Estimated by a model fitted to DFT

- cubic NiAl(110) grown on hexagonal Sc5Si3(0001): ML-estimated r2SCAN+rVV10 ideal work of separation 2.5 J m-2
- R-3m KHoS2(0001) on Fm-3m Rb2PtCl6(111): ML-estimated r2SCAN+rVV10 ideal work of separation 0.4 J m-2
- monoclinic Co2Al9(101) grown on chalcopyrite MgGeAs2(100): ML-estimated r2SCAN+rVV10 (remark: this method failed a lab check: work of separation) ideal work of separation 2.1 J m-2
- tetragonal TiH2(112) grown on TiO2(110) [P4_2/mnm]: ML-estimated r2SCAN+rVV10 (remark: this method failed a lab check: work of separation) ideal work of separation 1.9 J m-2
- cubic YB6(111) grown on L12 ThRh3(100): ML-estimated r2SCAN+rVV10 ideal work of separation 4 J m-2
- cubic YSe(100) grown on orthorhombic PbCl2(100): ML-estimated r2SCAN+rVV10 (remark: this method failed a lab check: work of separation) ideal work of separation 0.8 J m-2
- Im-3m W(111) on Pnma BaCu2S2(001): ML-estimated r2SCAN+rVV10 (remark: this method failed a lab check: work of separation) ideal work of separation 3.6 J m-2
- monoclinic TaSe3(10-2) grown on orthorhombic SrGd2O4(001): ML-estimated r2SCAN+rVV10 (remark: this method failed a lab check: work of separation) ideal work of separation 0.9 J m-2
- body-centered cubic Na(111) grown on cubic Si(111): ML-estimated r2SCAN+rVV10 (remark: this method failed a lab check: work of separation) ideal work of separation 1.8 J m-2
- hexagonal Be(0001) grown on cubic CsPbCl3(100): ML-estimated r2SCAN+rVV10 (remark: this method failed a lab check: work of separation) ideal work of separation 0.5 J m-2
- rhombohedral Al4C3(0001) grown on cubic CuI(111)A: ML-estimated r2SCAN+rVV10 ideal work of separation 0.4 J m-2
- zinc-blende BN(100) grown on cubic RbF(100): ML-estimated r2SCAN+rVV10 ideal work of separation 0.6 J m-2